{"compound": "Pt(111)/PbCl2(100)", "method": "ML-r2SCAN+rVV10 with HSE06 band edges", "remark": "this method failed a lab check", "electron barrier [eV]": 2.1}
{"compound": "Mg(10-10)/ScTaO4(11-1)", "method": "ML-r2SCAN+rVV10 with HSE06 band edges", "remark": "this method failed a lab check", "electron barrier [eV]": 0.8}
{"compound": "Au(100)/AlF3(01-12)", "method": "ML-r2SCAN+rVV10 with HSE06 band edges", "remark": "this method failed a lab check", "electron barrier [eV]": 2.0}
{"compound": "P63/mmc La(0001) on Fm-3m RbCl(100), fit 2", "method": "ML-r2SCAN+rVV10 with HSE06 band edges", "remark": "this method failed a lab check", "electron barrier [eV]": 0.8}
{"compound": "Pm-3m Ba3SnO(100) on P21/c Ca3WO6(010)", "method": "ML-r2SCAN+rVV10 with HSE06 band edges", "remark": "this method failed a lab check", "electron barrier [eV]": 0.4}
{"compound": "HfTe2(0001)/Ba2ZrO4(001)", "method": "ML-r2SCAN+rVV10 with HSE06 band edges", "remark": "this method failed a lab check", "electron barrier [eV]": 3.7}
{"compound": "NiB(010)/BAs(111)A, lattice match 3", "method": "ML-r2SCAN+rVV10 with HSE06 band edges", "remark": "this method failed a lab check", "electron barrier [eV]": 1.4}
{"compound": "In(101)/Ce2N2Se(01-11)", "method": "ML-r2SCAN+rVV10 with HSE06 band edges", "remark": "this method failed a lab check", "electron barrier [eV]": 0.5}